Machine-learning estimates, not calculations

diamond cubic Si [Fd-3m], interstitial Cr next to interstitial H | ML-HSE06 | binding energy Eb ((Cr(i)-H(i))⁺ from Cr(i)⁺ + H(i)⁰, energy cost of separating the pair) 1.21 eV
α-quartz silica [P3221], P–Se defect pair (PSi–SeO) | ML-predicted HSE06 | binding energy Eb (p-type limit, EF = Ev, energy cost of separating the pair) -1.37 eV
IGZO [P2/m], Si–vacancy defect pair (SiIn–VGa), atomically ordered alloy | ML-HSE06 | binding energy Eb ((Si(In)-v(Ga))²⁺ from Si(In)⁺ + v(Ga)⁰ + h⁺, energy cost of separating the pair) 0.68 eV
β-silicon nitride [P63/m], Ag diffusing interstitially, 2+ charge state | ML-r2SCAN | migration barrier 0.2 eV
ZrO2 [P42/nmc], Sc migration by the vacancy mechanism, tetragonal, on Zr's site, paired with a vacancy of Zr, charge -5 | surrogate r2SCAN | migration barrier 2.96 eV
CdTe [F-43m], Cu migration by the vacancy mechanism, zinc-blende, on Cd's site, paired with a vacancy of Cd, charge -1 | ML-predicted r2SCAN | migration barrier 1.39 eV
4H-silicon carbide [P63mc], Pt–Sc defect pair (PtSi–ScSi) | ML-HSE06 | binding energy Eb (n-type limit, EF = Ec, energy cost of separating the pair) -0.72 eV
YOF [R-3m], La migration by the vacancy mechanism, rhombohedral, on Y's site, paired with a vacancy of Y, charge -3 | estimated HSE06 | migration barrier 3.13 eV
theta-Al2O3 [C2/m], C on Al's site next to Ti on Al's site | ML-predicted HSE06 | binding energy Eb (EF = Ev + Eg/2, energy cost of separating the pair) 0.06 eV
h-boron nitride [P63/mmc], N–Nb defect pair (NB–NbB) | surrogate HSE06 | binding energy Eb ((N(B)-Nb(B))²⁺ from N(B)⁺ + Nb(B)⁺, energy cost of separating the pair) 0.82 eV
hafnium oxide [Pca21], Lu–N defect pair (LuHf–NO) | surrogate HSE06 | binding energy Eb ((Lu(Hf)-N(O))⁻ from Lu(Hf)⁻ + N(O)⁰, energy cost of separating the pair) -0.11 eV
rutile titanium dioxide [P42/mnm], Se diffusing interstitially, 6+ charge state | surrogate r2SCAN | migration barrier 1.14 eV
beta-Ga2O3 [C2/m], Li on Ga's site next to Y on Ga's site | surrogate HSE06 | binding energy Eb ((Li(Ga)-Y(Ga))⁺ from Li(Ga)⁺ + Y(Ga)⁰, energy cost of separating the pair) 0.52 eV
cuprite (cuprous oxide), La–Te defect pair (LaCu–TeO) | surrogate HSE06 (remark: shallow levels aren't counted) | (+/0) defect level above the top of the valence band 1.52 eV
MoS2 [P63/mmc], W migration by the interstitial mechanism, bulk 2H, charge +3 | estimated HSE06 | migration barrier 1.55 eV
bixbyite yttrium oxide [Ia-3], N diffusing interstitially, 1+ charge state | estimated r2SCAN | migration barrier 1.8 eV
wurtzite zinc oxide [P63mc], vacancy-assisted diffusion of substitutional C on O sites, 2+ charge state | ML-estimated HSE06 | migration barrier 1.79 eV
tetragonal rutile tin dioxide, Be–Be defect pair (Be(Sn)–Be(i)) | ML-predicted HSE06 | binding energy Eb (EF = Ev + Eg/2, energy cost of separating the pair) 3.05 eV
zinc-blende SiGe, Ga–O defect pair (GaGe–OSi), atomically ordered alloy | surrogate HSE06 (remark: shallow levels aren't counted) | (+/0) defect level above the top of the valence band 0.57 eV
sinoite (disilicon dinitride oxide), Cl–H defect pair (Cl(O)–H(i)) | ML-predicted HSE06 | binding energy Eb ((Cl(O)-H(i))⁰ from Cl(O)⁺ + H(i)⁻, energy cost of separating the pair) 1.89 eV
cubic diamond (carbon), O–Li defect pair (O(C)–Li(i)) | ML-estimated HSE06 | binding energy Eb (n-type limit, EF = Ec, energy cost of separating the pair) 4.94 eV
HZO [Pc], Na–P defect pair (NaHf–PZr), atomically ordered alloy | surrogate HSE06 | binding energy Eb ((Na(Hf)-P(Zr))⁰ from Na(Hf)⁻ + P(Zr)⁺, energy cost of separating the pair) 1.24 eV
zinc-blende ZnS [F-43m], N–Re defect pair (NS–ReZn) | ML-estimated HSE06 (remark: shallow levels aren't counted) | (+/0) defect level below the bottom of the conduction band 2.08 eV
bixbyite indium oxide [Ia-3], Cl–Na defect pair (Cl(i)–Na(i)) | estimated HSE06 | binding energy Eb ((Cl(i)-Na(i))²⁺ from Cl(i)⁺ + Na(i)⁺, energy cost of separating the pair) -0.12 eV